Compound	Symmetry	Method	Imaginary part of the interband dielectric function at 1.25 eV
Ge5ZnIn4	P4/mmm	ML-DFT (r2SCAN)	28.0
NbRh2Au	P63/mmc	ML-DFT (r2SCAN)	36.0